WNiBe [P1] was studied in ML-r²SCAN, quasi-harmonic to first order, where its direction-averaged linear expansion coefficient αL(300 K) computed with the r2SCAN functional equals 7.2 ppm/K. Within ML-r²SCAN, MgCuSiO4 [#141] is found to have an αV/3 at 300 K of 7.7 ppm/K. Ba2YbGa5Sn4Ir [#8] was studied in ML-r²SCAN+rVV10, where its αV/3 at 300 K equals 14.2 ppm/K. Within ML-r²SCAN, quasi-harmonic to first order, Mg3V2O8 [#64] is found to have a direction-averaged linear expansion coefficient αL(300 K) computed with the r2SCAN functional of 8.4 ppm/K. Y3IrC [#38] was studied in ML-r²SCAN, quasi-harmonic to first order, where its direction-averaged linear expansion coefficient αL(300 K) computed with the r2SCAN functional equals 8.7 ppm/K. Within ML-r²SCAN, SrRhSi [P213] is found to have an αV/3 at 300 K of 8.7 ppm/K. Er4PdGa12 [Im-3m] was studied in ML-r²SCAN, quasi-harmonic to first order, where its direction-averaged linear expansion coefficient αL(300 K) computed with the r2SCAN functional equals 15.0 ppm/K. ZrIrGe [#62] was studied in ML-r²SCAN, where its αV/3 at 300 K equals 8.1 ppm/K.